Every entry in this file is a machine-learned estimate of what the listed functional would return, not a calculated or measured result. Some random noise has been added.

Estimated defect-defect binding energy for WS2 (P63/mmc) with the W monovacancy sitting right next to Zn substituting for W (remark: all defects neutral) (estimated HSE06): 0.4 eV.
Density functional theory with estimated r2SCAN puts the work of separation for the Cu(111)/HfO2(111) (baddeleyite structure) boundary decorated with a sheet density of 1.2e15 H atoms per cm² (remark: not checked against measurements) at 0.3 J/m2.
With the estimated HSE06 functional, the neutral complex binding energy for the 1NN complex of vanadium at an interstitial site with O occupying one F site in fluorite CaF2 works out to 6.67 eV.
Our estimated HSE06 estimate of the pair stabilization energy (energy saved by combining two neutral defects into a neutral complex) for a single N interstitial immediately neighbouring an interstitial Al atom in silicon is 2.9 eV.
Note on Cu(001) on CoSi(110) (FeSi structure) with 9.2e14 Cl atoms per square centimetre between them (remark: this method has passed no lab check, and failed one on pairs that react): separation energy per unit area (after relaxation, impurity kept on the side that minimizes the energy) with estimated r2SCAN+rVV10 is about 0.9 J/m².
The neutral-state binding energy for Ga at a site normally held by Ge with one Li atom in place of a host Ge atom as its nearest neighbour in SiGe, ordered as zinc blende (the real alloy is random), according to estimated HSE06, is 0.9 eV.
For a pair of adjacent defects in SnO comprising a vacancy left by a missing O atom and one Pd atom in place of a host Sn atom, the association energy (energy released on pairing, with all species neutral) expected from estimated HSE06 is 2.02 eV.
With estimated HSE06, the neutral complex binding energy for a single Mg atom replacing Ge and Zr occupying one Ge site on neighbouring sites in SiGe, ordered as zinc blende (the real alloy is random) is 1.0 eV.
For reference, the estimated HSE06 neutral complex binding energy for interstitial Pd and Na on the Si sublattice in adjacent positions in the 4H-SiC lattice is 5.48 eV.
For the best-site segregation energy of the Pt_i defect at the boundary between Si(001) and a film of PtSn2 (remark: an idealized interface), estimated r2SCAN yields -1.5 eV.
In the estimated r2SCAN description of Be substituting for Ge at the boundary between Ge(001) and a film of Sn (remark: an idealized interface), the segregation energy per atom (most stable interface position minus a position inside the semiconductor) is -0.2 eV.
The table lists the estimated HSE06 binding energy (neutral pair relative to its separate neutral parts, positive if bound) for the V_Si defect in SiGe after capturing a single Co interstitial as 3.5 eV.
The estimated HSE06 functional places the pair stabilization energy (energy saved by combining two neutral defects into a neutral complex) for Co at a site normally held by Al next to the V_O defect in rhombohedral LaAlO3 at 1.53 eV.
Within estimated r2SCAN, the segregation energy per dopant atom for the N_i defect at the boundary between Ge(110) and a film of FeGe (remark: an idealized interface) comes to -1.9 eV.
The estimated r2SCAN value of the interface segregation energy for one H atom in an interstitial position placed at the RhSi-on-Si(110) interface (remark: an idealized interface) is -1.3 eV.
Here the interface segregation energy (referenced to the dopant inside the semiconductor, negative if the best interface site attracts it) for the Be/Si(110) interface with substitutional P (remark: an idealized interface) is given by estimated r2SCAN as -1.2 eV.
